Surrogate-model predictions

Crystal & Method & Work per unit area to separate the interface into two free surfaces [J/m²] \\
\hline
MnPt(101)/YCo$_{5}$(10$\bar{1}$0) interface & estimated r2SCAN+rVV10 & 3.7 \\
P-62m Pd2Ge(11-21) on Fm-3m Au(111) & estimated r2SCAN+rVV10 & 2.38 \\